Furthermore, UV8In14Si12 exhibits an ML-estimated volume per atom of 17.43 Å^3.